Task: estimate the ML-r²SCAN+rVV10 result for K2MgZnS3 (Pmn21) (at 300 K).
Answer: monoisotopic lattice thermal conductivity 1.52 W/mK

Q: What does ML-DFT (r2SCAN) give for Ag2MnMo2S6 (C2/m) (at 300 K)?
A: The monoisotopic lattice thermal conductivity is 5.0 W/mK.